Surrogate-model predictions

orthorhombic Si2N2O, P at an O site beside C at an O site
functional: ML-estimated HSE06
equilibrium binding energy at mid-gap: 0.63 eV

diamond cubic Si, complex of a Cl_Si substitution and interstitial Na
functional: ML-predicted HSE06
binding energy with the Fermi level at the valence band's top: -0.6 eV

bixbyite Y2O3, Ga substituting for Y and B occupying one Y site side by side
functional: ML-estimated HSE06
remark: shallow levels aren't counted
transition level above valence band (-2/-3): 5.55 eV

Hf0.5Zr0.5O2 in hafnia's polar orthorhombic form, with Hf and Zr in alternate (001) planes, Y-on-Zr substitution and interstitial Li on neighbouring sites
functional: ML-HSE06
pair binding energy for a Fermi level at the conduction band's bottom: 0.07 eV

zinc-blende AlAs, F on As moving with a neighbouring V_As with charge -1
functional: ML-estimated r2SCAN
diffusion barrier: 2.51 eV

low quartz (SiO2), nearest-neighbor pair of a fluorine interstitial and phosphorus on the oxygen site
functional: ML-predicted HSE06
remark: shallow levels aren't counted
transition level above valence band (0/-1): 5.2 eV

InP (indium phosphide) (space group F-43m), interstitial vanadium diffusion, zinc-blende, +3 charge state
functional: estimated r2SCAN
migration barrier: 1.44 eV

tetragonal SrTiO3, Ca_Sr-Ta_Sr pair
functional: ML-predicted HSE06
E_B (neutral): -0.09 eV

Pt, As on the Pt site paired with a Pt vacancy, fcc
functional: ML-predicted r2SCAN
migration enthalpy: 0.98 eV

wurtzite ZnO (space group P63mc), Cl on O's site next to Si on Zn's site
functional: ML-HSE06
charge-neutral pair binding energy: -1.72 eV

wurtzite GaN, vacancy-mediated Nb_Ga (V_Ga partner) with charge -1
functional: ML-estimated HSE06
migration barrier: 2.72 eV

rhombohedral LaAlO3, substitutional La on the Al site with one La atom in place of a host O atom as its nearest neighbour
functional: ML-HSE06
remark: shallow levels aren't counted
0/-1 level relative to the VBM: 5.17 eV

anatase TiO2, Ba_Ti-V_Ti pair, q = -6
functional: estimated r2SCAN
migration energy: 2.4 eV

alpha-Ge, Te_Ge-Zn_Ge pair
functional: ML-HSE06
charge-neutral pair binding energy: 2.95 eV

m-HfO2, Si occupying one O site immediately neighbouring one Mg atom in place of a host Hf atom
functional: ML-predicted HSE06
binding energy for E_F pinned at the host's own trapped hole's level: 1.3 eV

quartz-type GeO2, C in place of one Ge atom paired with substitutional Sn on the Ge sublattice
functional: estimated HSE06
remark: shallow levels aren't counted
transition level above valence band (+1/0): 0.79 eV

4H-SiC (space group P63mc), As on Si's site next to Sn on Si's site
functional: ML-HSE06
defect-pair binding energy for As_Si(+1) + Sn_Si(0) → As_Si–Sn_Si(+1): -0.03 eV

HfSiO4 (space group I41/amd), Se on O's site next to interstitial vanadium (V, which isn't a vacancy)
functional: estimated HSE06
binding energy (positive if they attract) (Se_O(+2) + vanadium_i(+3) → Se_O–vanadium_i(+5)): -1.47 eV

α-Al2O3, complex of Zr substituting for Al and one Cu atom in an interstitial position at nearest-neighbour separation
functional: surrogate HSE06
charge-conserving binding energy for Zr_Al(+1) + Cu_i(+2) → Zr_Al–Cu_i(+3): -0.69 eV

β-Si3N4 (space group P63/m), Be on the Si sublattice with one Al atom in place of a host Si atom as its nearest neighbour
functional: estimated HSE06
remark: shallow levels aren't counted
0/-1 level, VBM-referenced: 0.58 eV

zircon, ZrSiO4, Ta replacing a Si atom beside Ta substituting for Si
functional: ML-HSE06
pair binding energy at total charge -2: 0.86 eV

MgO (space group Fm-3m), nearest-neighbor pair of substitutional chlorine on the oxygen sublattice and aluminum replacing a magnesium atom
functional: ML-estimated HSE06
binding energy in the neutral charge state: 0.34 eV

cubic BAs (space group F-43m), complex of W in place of one B atom and a B interstitial
functional: ML-HSE06
complex binding energy, W_B(0) + B_i(-1) → W_B–B_i(-1): 1.65 eV

β-Ga2O3, Y-on-Ga substitution as a nearest neighbour of Be substituting for Ga
functional: ML-predicted HSE06
remark: shallow levels aren't counted
(0/-1) level measured from the valence band maximum: 1.24 eV

ZnSe, interstitial Ge atoms with charge -2, zinc-blende
functional: ML-r2SCAN
migration barrier: 0.94 eV

BN (space group F-43m), nearest-neighbor pair of a chromium interstitial and a chlorine atom at an interstitial site
functional: ML-estimated HSE06
binding energy (positive if they attract) (between neutral defects): 2.33 eV

C (space group Fd-3m), complex of a single O atom replacing C and F at an interstitial site at nearest-neighbour separation
functional: ML-estimated HSE06
binding energy in the neutral charge state: 5.83 eV

wurtzite BeO, Pt on interstitial sites carrying total charge +2
functional: ML-predicted r2SCAN
migration barrier: 1.74 eV

InGaZnO4 (space group P2/m), Sb_In-Ti_Ga pair, an ordered alloy
functional: ML-estimated HSE06
binding energy (positive if they attract) (between neutral defects): -0.52 eV

wurtzite AlN, Hf in place of one Al atom next to an extra, interstitial Mn atom
functional: ML-predicted HSE06
energy gain upon Hf_Al(0) + Mn_i(0) → Hf_Al–Mn_i(0): 1.05 eV

molybdenite (MoS2) (space group P63/mmc), nearest-neighbor pair of a Ta_Mo substitution and a Mg atom occupying a Mo site
functional: ML-HSE06
defect-pair binding energy for Mg_Mo(-1) + Ta_Mo(-1) → Mg_Mo–Ta_Mo(-2): -0.27 eV

monoclinic ZrO2, one Sn atom in place of a host Zr atom and substitutional F on the O site side by side
functional: estimated HSE06
binding energy associated with F_O(+1) + Sn_Zr(-2) → F_O–Sn_Zr(-1): 0.71 eV